Calculated results with some random noise added

approximate HSE06 predicts that C on the O sublattice and H at an interstitial site on neighbouring sites in monoclinic ZrO2 has a fixed-charge binding energy (q = -3) of -0.28 eV.

approximate HSE06 gives Y on Al's site next to interstitial O in α-Al2O3 (R-3c) a +2/+1 charge-state transition energy above the VBM of 0.7 eV.

approximate HSE06 predicts that a single Ta atom replacing Hf as a nearest neighbour of O at an interstitial site in HfZrO4 (Pc) (an ordered alloy) (remark: the host may rearrange around Ta_Hf–O_i(-3); the host may rearrange around Ta_Hf–O_i(-4); some electrons of Ta_Hf–O_i(-4) may be the host's own) has a -3/-4 level, VBM-referenced of 5.16 eV.

approximate HSE06 predicts that Ba on Hf's site next to Ta on Hf's site in monoclinic HfO2 (remark: the host may rearrange around Ba_Hf(0)) has a binding energy in the neutral charge state of 3.24 eV.

approximate HSE06 gives O substituting for N paired with interstitial H in beta-Si3N4 (P63/m) (remark: the host may rearrange around O_N–H_i(-4); some electrons of O_N–H_i(-4) may be the host's own; O_N–H_i(-4) may not be converged) a -2/-4 level relative to the VBM of 4.81 eV.

approximate HSE06 gives a vacancy of Hf next to interstitial H in HfSiO4 (I41/amd) a neutral complex dissociation energy of 6.23 eV.

approximate HSE06 predicts that Ge in place of one Si atom next to an extra, interstitial O atom in quartz (SiO2) (P3221) has a 0/-1 charge-state transition energy above the VBM of 4.08 eV.

approximate HSE06 gives B substituting for N with substitutional N on the B site as its nearest neighbour in h-BN (P63/mmc) an equilibrium binding energy at mid-gap of 7 eV.

approximate HSE06 gives the V_C-V_C complex in 3C-SiC (F-43m) a binding energy (positive if they attract) (between neutral defects) of 1.74 eV.

approximate HSE06 gives substitutional P on the S site immediately neighbouring O occupying one S site in 2H-MoS2 (P63/mmc) a binding energy, neutral complex from neutral partners of -0.06 eV.

approximate HSE06 predicts that the Al_Ga-O_i pair in monoclinic Ga2O3 (remark: the host may rearrange around Al_Ga–O_i(+2)) has a binding energy of the pair in charge state +2 of 0.48 eV.

approximate HSE06 gives a Sc atom occupying an Al site beside B substituting for Al in wurtzite AlN a thermodynamic charge transition level (+1/0) from the valence band of 0.46 eV.

approximate HSE06 gives the Mg_Ga-Sn_Ga pair in wurtzite GaN a pair binding energy at total charge 0 of 0.32 eV.

approximate HSE06 gives K migration by the interstitial mechanism in ZnO (P63mc) (wurtzite, charge +1) a migration barrier (within the (0 0 1) plane) of 0.31 eV.

approximate r2SCAN predicts that diffusing P interstitials with charge 0 in WSe2 (P63/mmc) (bulk 2H, unpaired electrons: 1) has a migration enthalpy (within the (0 0 1) plane) of 1.87 eV.

approximate HSE06 predicts that the Hf_In-H_i complex in bixbyite In2O3 has a neutral-state association energy of -0.19 eV.